C1 Si3 Sn1 (space group #194) | ML-r2SCAN | bulk modulus K 97 GPa
P6/mmm ZrB2(10-11) on P63/mmc InSe(0001) | ML-r2SCAN+rVV10 (remark: this method failed a lab check) | ideal work of separation 0.69 J m-2
TaMoN on a 4H-SiC(000-1) substrate | ML-r2SCAN with HSE06 band edges (remark: this method failed a lab check) | ΦBn 1.27 eV
Ba2 Np1 Rb3 Se6 (space group #2) | ML-r2SCAN+rVV10 | mh* 8.1 m₀